Estimates from a network trained on simulations for real and hypothetical materials (not first-principles results)

When glassy Se0.55Te0.41Sb0.04 is calculated with ML-r2SCAN+rVV10 (remark: a learned potential made the glass), the mean coordination is 2.
When glassy Se0.59W0.25Sb0.16 is calculated with ML-r2SCAN+rVV10 (remark: a learned potential made the glass), the mean coordination is 4.
We ran ML-DFT-r2SCAN on melt-quenched amorphous Co0.67B0.29Sc0.04 (remark: a learned potential made the glass) and found that its mean coordination is 12.
When melt-quenched amorphous Fe0.78B0.16Ta0.06 is calculated with ML-DFT-r2SCAN (remark: a learned potential made the glass), the mean coordination is 12.
We ran ML-DFT-r2SCAN on amorphous Fe74Si18W8 (remark: a learned potential made the glass) and found that its mean coordination is 13.
When a-Se49Te43W8 is calculated with ML-r2SCAN+rVV10 (remark: a learned potential made the glass), the mean coordination is 3.
We ran ML-DFT-r2SCAN on melt-quenched amorphous Zr0.71Fe0.22P0.07 (remark: a learned potential made the glass) and found that its mean coordination is 12.
When melt-quenched amorphous Co0.53B0.23Fe0.19Sc0.05 is calculated with ML-DFT-r2SCAN (remark: a learned potential made the glass), the mean coordination is 12.